Surrogate-model predictions

The In_Ge-Y_Ge associate in rutile germanium oxide (space group P4₂/mnm) was studied in surrogate HSE (remark: shallow levels aren't counted), where its transition level ε(0/-1) measured down from the CBM equals 3.02 eV.
P on N's site next to Y on Ga's site in wurtzite GaN (space group P63mc) was studied in ML-estimated HSE (remark: shallow levels aren't counted), where its transition level ε(+4/+1) measured down from the CBM equals 3.07 eV.
The Nb_Hf-Liᵢ associate in monoclinic hafnium dioxide (space group P2₁/c) was studied in ML-predicted HSE (remark: shallow levels aren't counted), where its transition level ε(+2/+1) measured down from the CBM equals 2.21 eV.
Within ML-HSE, the Lu_In-Coᵢ associate in monoclinic InGaZnO₄ (IGZO) (space group P2/m) (chemically ordered alloy) (remark: shallow levels aren't counted) is found to have a transition level ε(+2/+1) measured down from the CBM of 1.04 eV.